Estimated by a model fitted to DFT

trigonal MgI₂(0001)/cubic LiCl(100) by ML-predicted r²SCAN+rVV10 -> interface separation energy 0.21 J m⁻²
tetragonal NbTe₄(100)/cubic CaO(100) by ML-predicted r²SCAN+rVV10 (remark: this method failed a lab check: work of separation) -> interface separation energy 0.43 J m⁻²